Output of a DFT surrogate:

- Na6H10O [P212121]: ML-r²SCAN+rVV10 density of states effective mass for electrons 1.29 m_e
- ZrSi$_{2}$Ni$_{2}$W$_{3}$O$_{16}$ [#2]: ML-r²SCAN+U+rVV10 density of states effective mass for electrons 7.8 m_e